Properties predicted by machine learning for materials that may not exist (not calculations):

ML-DFT-r2SCAN run on Ge (Im-3m), dilute Ti solute finished: solution energy relative to the elemental solute = 0.01 eV
ML-r2SCAN with hybrid band edges run on amorphous Sc0.8Zn0.2O1.4/Ga2AsSb interface (remark: a learned potential made the glass; this method failed a lab check) finished: electron barrier height = 2.23 eV
ML-r2SCAN+rVV10 with HSE06 band edges run on Fm-3m ZrC(100) on Fm-3m MgO(100) (remark: this method failed a lab check) finished: electron Schottky barrier = 3.52 eV
ML-r2SCAN with HSE06's shift run on glassy W16Sb31Te53 (remark: a learned potential made the glass; this method failed a lab check) finished: predicted Eg (Tauc) = 0.84 eV
ML-HSE06 with spin–orbit coupling run on AlAs0.6875Sb0.3125/InAs on InP(001) (remark: this method failed a lab check) finished: valence band offset Ev(AlAs0.6875Sb0.3125) − Ev(InAs) = -0.24 eV
ML-DFT-r2SCAN run on Li2P2S6 (C2/m) finished: shear modulus μ = 9.9 GPa
ML-r2SCAN+rVV10 run on glassy 33.6Al2O3·54SrO·12.4K2O (remark: a learned potential made the glass) finished: Young's modulus of elasticity = 65 GPa
an ML model of a dielectric-dependent hybrid with spin–orbit coupling run on sodium antimonate/SrZrxTi1−xO3 (x = 0.25) heterostructure, (001) orientation, at the in-plane lattice constant of BaTiO3 (remark: this method failed a lab check) finished: valence band offset Ev(NaSbO3) − Ev(SrZr0.25Ti0.75O3) = -0.62 eV
ML-DFT-r2SCAN run on Sr2CaAg (Pnma), paired Ca-on-Ag and Ag-on-Ca antisites, charge: 0 finished: close anti-site pair energy = 0.95 eV
ML-DFT-r2SCAN run on BaGaGeH (P3m1) finished: ε∞ = 15.4
ML-DFT-r2SCAN run on LiUO2(AsO4) (Pm) finished: predicted E_gap = 2.61 eV
ML-r2SCANh run on AgZnPO4·H2O (Pna2_1) finished: static dielectric constant κ = 6.44
ML-DFT-r2SCAN run on Gd6IrO12 (R-3) finished: shear modulus μ = 66 GPa
ML-r2SCAN with hybrid band edges run on amorphous SixTi1−xO2 (x = 0.7)/Si3Ge interface (remark: a learned potential made the glass; this method failed a lab check) finished: electron barrier height = 1.58 eV
ML-r2SCAN+rVV10 run on zirconium silicon telluride/1L bismuth oxychloride contact finished: unrelaxed work of adhesion = 0.20 J m-2
an ML model of a dielectric-dependent hybrid with spin–orbit coupling run on lead zirconate/Ba0.5Sr0.5Sn0.75Ge0.25O3 heterostructure, (001) orientation, at the in-plane lattice constant of SrTiO3 (remark: this method failed a lab check) finished: valence band offset Ev(PbZrO3) − Ev(Ba0.5Sr0.5Sn0.75Ge0.25O3) = 1.44 eV
ML-RPBE run on Zr2Pt9Ge3 (Cmcm), (061) surface finished: *CO adsorption energy ΔE from RPBE = -1.15 eV
ML-r2SCAN+rVV10 run on glassy 47.7Al2O3·46.2SiO2·6.2B2O3 (remark: a learned potential made the glass) finished: Young's modulus of elasticity = 107 GPa
ML-DFT-HSE06 run on LaAgSe2 (P2_1/c) finished: static dielectric constant κ = 18.4
ML-r2SCAN+rVV10 run on glassy 56Ta2O5·29Al2O3·8Nb2O5·7Bi2O3 (remark: a learned potential made the glass) finished: E_form = -2.97 eV/atom
ML-DFT-r2SCAN run on amorphous SiO2/HfO2 stack with an oxide layer whose cations are 75% rubidium and 25% zirconium (remark: a learned potential made the glass; this method failed a lab check; the HfO2 is largely crystalline) finished: ΔVt = -1.631 V
ML-r2SCAN+rVV10 with HSE06 band edges run on Fm-3m LaMg3(100) on P-3m1 PtSe2(0001) (remark: this method failed a lab check) finished: electron Schottky barrier = 0.50 eV
ML-r2SCAN+rVV10 with HSE06 band edges run on tetragonal lead titanate (100)/Si3Ge (112) [diamond structure (110)] heterojunction finished: valence band offset Ev(PbTiO3) − Ev(Si3Ge) = -1.97 eV
ML-r2SCAN+rVV10 run on amorphous As11Sb8Mg81 (remark: a learned potential made the glass) finished: density (d) = 2.55 g/cc